CaBaS2 in No. 141
functional: ML-r2SCAN and r2SCAN+rVV10
high-frequency dielectric constant ε∞: 4.54